the crystalline HfNi/ZrO2 interface, interfacial oxygen 4.5 nm⁻² was studied in ML-r²SCAN (remark: a learned potential made the glass; this method failed a lab check), where its effective metal work function equals 3.59 eV.
Within ML-r²SCAN, the crystalline Nb3W/Al2O3 interface, interfacial oxygen 7 nm⁻² (remark: a learned potential made the glass; this method failed a lab check) is found to have an effective metal work function of 4.49 eV.
the IrV/HfO2 interface was studied in ML-r²SCAN (remark: a learned potential made the glass; this method failed a lab check), where its effective metal work function equals 4.17 eV.
the largely disordered Hf3Rh/Al2O3 interface was studied in ML-r²SCAN (remark: a learned potential made the glass; this method failed a lab check), where its effective metal work function equals 3.65 eV.
Within ML-r²SCAN, the Nb3Cu/ZrO2 interface (remark: a learned potential made the glass; this method failed a lab check) is found to have an effective metal work function of 3.95 eV.
Within ML-r²SCAN, PtSi on amorphous ZrO2 (remark: a learned potential made the glass; this method failed a lab check) is found to have an effective metal work function of 4.19 eV.
Within ML-r²SCAN, the crystalline Zr3TaN4/ZrO2 interface (remark: a learned potential made the glass; this method failed a lab check) is found to have an effective metal work function of 3.73 eV.
Within ML-r²SCAN, IrFe on amorphous SiO2 (remark: a learned potential made the glass; this method failed a lab check) is found to have an effective metal work function of 4.63 eV.
the Co3Ca/ZrO2 interface was studied in ML-r²SCAN (remark: a learned potential made the glass; this method failed a lab check), where its effective metal work function equals 3.57 eV.
Within ML-r²SCAN, the Ru3Al/Al2O3 interface (remark: a learned potential made the glass; this method failed a lab check) is found to have an effective metal work function of 4.36 eV.
the Y3Ru/ZrO2 interface was studied in ML-r²SCAN (remark: a learned potential made the glass; this method failed a lab check), where its effective metal work function equals 3.56 eV.
Within ML-r²SCAN, crystalline TaN on amorphous HfSiO4 with 4.5 O/nm² between them (remark: a learned potential made the glass; this method failed a lab check) is found to have an effective metal work function of 5.62 eV.
Within ML-r²SCAN, the Ir3Ni/SiO2 interface (remark: a learned potential made the glass; this method failed a lab check) is found to have an effective metal work function of 4.79 eV.
the crystalline MoTaN2/Al2O3 interface was studied in ML-r²SCAN (remark: a learned potential made the glass; this method failed a lab check), where its effective metal work function equals 4.86 eV.
Within ML-r²SCAN, the largely disordered NbTl/Al2O3 interface (remark: a learned potential made the glass; this method failed a lab check) is found to have an effective metal work function of 4.00 eV.
Within ML-r²SCAN, the crystalline OsTl/Al2O3 interface (remark: a learned potential made the glass; this method failed a lab check) is found to have an effective metal work function of 4.08 eV.
the Ru3Co/HfSiO4 interface was studied in ML-r²SCAN (remark: a learned potential made the glass; this method failed a lab check), where its effective metal work function equals 4.65 eV.
the largely disordered RuSc/ZrO2 interface, interfacial oxygen 4.5 nm⁻² was studied in ML-r²SCAN (remark: a learned potential made the glass; this method failed a lab check), where its effective metal work function equals 3.53 eV.
largely disordered NbZr on amorphous HfSiO4 was studied in ML-r²SCAN (remark: a learned potential made the glass; this method failed a lab check), where its effective metal work function equals 3.92 eV.
Within ML-r²SCAN, the NbRh/HfO2 interface, interfacial oxygen 7 nm⁻² (remark: a learned potential made the glass; this method failed a lab check) is found to have an effective metal work function of 4.56 eV.
Within ML-r²SCAN, the crystalline Mo3ScN4/Al2O3 interface, interfacial oxygen 4.5 nm⁻² (remark: a learned potential made the glass; this method failed a lab check) is found to have an effective metal work function of 5.38 eV.
Within ML-r²SCAN, largely disordered Ba3Zr on amorphous HfSiO4 with 4.5 O/nm² between them (remark: a learned potential made the glass; this method failed a lab check) is found to have an effective metal work function of 3.51 eV.
Within ML-r²SCAN, the Sb3Pt/HfO2 interface (remark: a learned potential made the glass; this method failed a lab check) is found to have an effective metal work function of 4.77 eV.
Within ML-r²SCAN, the largely disordered AlBa/Al2O3 interface, interfacial oxygen 7 nm⁻² (remark: a learned potential made the glass; this method failed a lab check) is found to have an effective metal work function of 3.08 eV.